Q: What does ML-r2SCAN+rVV10 shifted to the HSE06 gap give for Na4SiSn4AsSe7 (space group P-1)?
A: The n(0) is 3.12.

Task: estimate the ML-r2SCAN shifted to the HSE06 gap result for Li$_4$Y$_3$BiTe$_8$ (space group R$\bar{3}$m).
Answer: n(0) 2.96

Task: estimate the ML-r2SCAN+U+rVV10 shifted to the HSE06 gap result for KCu$_2$HfCl$_8$ (space group P$\bar{1}$).
Answer: n(0) 2.15

Task: estimate the ML-r2SCAN shifted to the HSE06 gap result for LaF$_3$ (space group Fd$\bar{3}$m).
Answer: n(0) 1.547

Q: What does ML-r2SCAN+rVV10 shifted to the HSE06 gap give for C$_6$H$_{15}$ClN$_2$Se (space group P$\bar{1}$)?
A: The n(0) is 1.71.

Q: What does ML-r2SCAN+U shifted to the HSE06 gap give for monoclinic ULi2Br3Cl3 (space group Cc)?
A: The n(0) is 1.77.

Q: What does ML-r2SCAN shifted to the HSE06 gap give for TlIr(AsO4)2 (space group C2/m)?
A: The n(0) is 2.39.

Q: What does ML-r2SCAN+rVV10 shifted to the HSE06 gap give for HgSb$_2$Ir$_2$Cl$_2$ (space group C2/m)?
A: The n(0) is 3.24.

Q: What does ML-r2SCAN+U shifted to the HSE06 gap give for CoBi(PO$_4$)$_2$ (space group P1)?
A: The n(0) is 1.99.

Q: What does ML-r2SCAN shifted to the HSE06 gap give for Cu$_3$PSc$_2$S$_2$ (space group Pmn2$_1$)?
A: The n(0) is 3.38.

Q: What does ML-r2SCAN+rVV10 shifted to the HSE06 gap give for Tb$_2$Ge$_2$O$_7$ (space group P1)?
A: The n(0) is 1.86.

Q: What does ML-r2SCAN shifted to the HSE06 gap give for C10H22N4O8 (space group P1)?
A: The n(0) is 1.60.

Task: estimate the ML-r2SCAN+rVV10 shifted to the HSE06 gap result for Rb$_6$Y$_4$Hf$_2$UAg$_2$Te$_{16}$ (space group C2/m).
Answer: n(0) 2.60

Q: What does ML-r2SCAN shifted to the HSE06 gap give for BeSiAsSb (space group I2$_1$2$_1$2$_1$)?
A: The n(0) is 3.33.

Task: estimate the ML-r2SCAN shifted to the HSE06 gap result for MgUSc2O7 (space group Pbcm).
Answer: n(0) 2.01

Task: estimate the ML-r2SCAN shifted to the HSE06 gap result for Ba$_2$Ag$_2$TeSF$_2$ (space group P4mm).
Answer: n(0) 2.31

Task: estimate the ML-r2SCAN shifted to the HSE06 gap result for K$_3$AlTlSn$_4$ (space group P2$_1$2$_1$2).
Answer: n(0) 3.89

Q: What does ML-r2SCAN shifted to the HSE06 gap give for Sr$_4$PbTi$_3$O$_{12}$ (space group Im$\bar{3}$m)?
A: The n(0) is 2.17.

Task: estimate the ML-r2SCAN+rVV10 shifted to the HSE06 gap result for Pb$_3$SnGe$_4$Te$_8$ (space group Cm).
Answer: n(0) 5.42

Q: What does ML-r2SCAN+U+rVV10 shifted to the HSE06 gap give for Fr$_4$YVMo$_2$I$_{17}$ (space group Pc)?
A: The n(0) is 2.21.

Q: What does ML-r2SCAN shifted to the HSE06 gap give for Pr$_4$O$_4$S$_3$ (space group Amm2)?
A: The n(0) is 2.29.

Task: estimate the ML-r2SCAN+rVV10 shifted to the HSE06 gap result for C2H18F6P8O2Si (space group P-1).
Answer: n(0) 1.66

Q: What does ML-r2SCAN+rVV10 shifted to the HSE06 gap give for C$_{11}$H$_{16}$P$_2$O$_2$RuW (space group P$\bar{1}$)?
A: The n(0) is 1.97.

Task: estimate the ML-r2SCAN+U shifted to the HSE06 gap result for NaSrBF$_6$ (space group P2$_1$/c).
Answer: n(0) 1.380